Within ML-r²SCAN with HSE06 band edges, ScP on InAlAs2(001) (remark: this method failed a lab check) is found to have a Schottky barrier Φn of 0.6 eV.

Within ML-r2SCAN meta-GGA, tetragonal Sr2TiPbO6 [I4/m, No. 87] (remark: without LO-TO splitting) is found to have a highest-frequency Γ mode without LO–TO splitting of 743 1/cm.